Ti3Au7 (P63mc) by ML-r²SCAN -> resistivity at 300 K 96 μΩ cm
Ga2MgGeP4 (I-42m) by ML-r²SCAN+rVV10 -> shear modulus 44 GPa